SrZnSb₂ [No. 129] by ML-r2SCAN+rVV10 → volumetric mass density 5.97 g/cc
Pb₃HfMn₂O₉ [No. 25], (100)-oriented surface, from the bulk band edges by ML-DFT-HSE06 → electron affinity 3.45 eV